ML estimates:

* orthorhombic Mo₃Ga₂O₁₂ (space group Pbcn), pair of Ga_Mo and Mo_Ga antisite defects, charge: 0: ML-r²SCAN energy to exchange two nearby atoms 4.46 eV
* trigonal CrAgSe₂ (space group P3̄m1), hydrogen in an interstitial position (Hᵢ), at the defect's most favorable μ limit: ML-r2SCAN+rVV10 with HSE06 band edges (remark: further charges may be stable) formation energy with Fermi level in mid gap 1.85 eV
* a-SiScON (27.1 at.% Si, 12.2 at.% Sc, 37 at.% O and 23.7 at.% N): ML-r2SCAN+rVV10 (remark: a learned potential made the glass) Young's modulus 132 GPa
* trigonal Ta₁₅Zn₃₂BiO₇₂ (space group P3): ML-r²SCAN shear modulus 63 GPa
* orthorhombic PtNiCo₂ (space group Pmma): ML-HSE estimated band gap 0.00 eV
* tetragonal V₂ZnLi₂O₇ (space group P4̄2₁m): ML-HSE estimated band gap 4.85 eV
* rhombohedral Co₅PdTi₄ (space group R3̄m): ML-r2SCAN, quasi-harmonic to first order mean linear thermal expansion at 300 K by r2SCAN 8.8 10⁻⁶/K
* GaSb/Al₀.₉₃₇₅Ga₀.₀₆₂₅As₀.₀₆₂₅Sb₀.₉₃₇₅ heterostructure on a (110) InAs substrate: ML-HSE06 + spin-orbit coupling (remark: this method failed a lab check) electron barrier from the first layer into the second 0.33 eV
* orthorhombic Zr₂SiN₄ (010) (space group Cmmm): ML-RPBE adsorption energy of N by RPBE 1.29 eV
* hexagonal AuCu₅La₆ (space group P6̄2m): ML-r²SCAN estimated band gap 0.00 eV
* rhombohedral KNaBTaO₅ (space group R3̄): ML-HSE electronic permittivity 2.86
* Au (111)–HfSi₂ (101) (C49 structure) interface: ML-r2SCAN+rVV10 (remark: this method failed a lab check) work of separation 2.50 J/m²
* orthorhombic YB₃O₆ (space group Pca2₁): ML-r2SCANh (remark: without LO-TO splitting) highest zone-center phonon frequency 1344 cm⁻¹
* rhombohedral Ni₄Sr₄GeO₁₃ (space group R3̄): an ML model of an optimally tuned hybrid with spin-orbit coupling estimated band gap 2.84 eV
* trigonal Zr₂ZnCN₂ (space group P3̄m1): ML-r²SCAN bulk modulus 211 GPa
* BaC2 (space group C2/c): ML-HSE electronic permittivity 3.26
* BaIrAu (space group I41md): ML-PBEsol + spin-orbit coupling resistivity at 300 K 61 μΩ cm
* Cu2ZnSiTe3S (space group Cm), F on Te's site, in the growth that favours it most: ML-r2SCAN with HSE06 band edges (remark: further charges may be stable) formation energy with Fermi level in mid gap 1.77 eV
* cubic CaS (space group Fm3̄m), substitutional nitrogen impurity at the sulfur site (NS): ML-HSE (remark: further charges may be stable) transition level above valence band (0/-1) 1.40 eV
* Nb₃Se₄/GaN (0001): ML-r2SCAN with HSE06 band edges (remark: this method failed a lab check) electron barrier 0.16 eV
* cubic Pb₂K₂Te₃ (space group I2₁3): ML-HSE estimated band gap 1.51 eV
* BaHf₀.₂₅Ti₀.₇₅O₃/SrHfO₃ heterostructure on a (001) BaTiO₃ substrate: an ML model of a dielectric-dependent hybrid + spin-orbit coupling (remark: this method failed a lab check) electron barrier from the first layer into the second 2.41 eV
* cubic InSc₃N (space group Pm3̄m): ML-r²SCAN resistivity at 300 K 21.0 μΩ cm
* Be2GeSiSb4 (space group I-4), Ge vacancy: ML-HSE (remark: further charges may be stable) transition level above valence band (+1/0) 0.11 eV